Approximate values: calculated results with some random noise added.

Approximate r²SCAN (Ansatz, on a learned potential's structure, grain ang: 15, mesh ang: 32, relaxed ang: 10) per-defect segregation energy for Mo Σ5(310) GB + S_i (site 1) + S_i (site 3): -2.8 eV.
Going by approximate r²SCAN (VASP, unrelaxed, k points: 2), the E<sub>seg</sub> (bulk → site) for an amorphous Ti<sub>0.62</sub>(Si,Ge)0.38 contact to Si<sub>0.5</sub>Ge<sub>0.5</sub> with As replacing Ge at film site 7 (neighbors: 8 Ti + 1 Si, sample 1) should be -1.3 eV.
Based on approximate HSE06, the migration barrier along [0 1 0] for vacancy-mediated S diffusion on the O sublattice in alumina (C2/m, θ-phase, q=+2) is estimated at 2.0 eV.
For a system consisting of Nb on Hf's site next to Sn on Hf's site in monoclinic HfO2 (P21/c), the approximate HSE06 charge-state transition level (-2/-3) referenced to the VBM is about 4.91 eV.
For the upper-bound estimate of the three-dimensional migration energy barrier for interstitial O diffusion in ruthenium, the approximate r2SCAN value is about 1.49 eV.
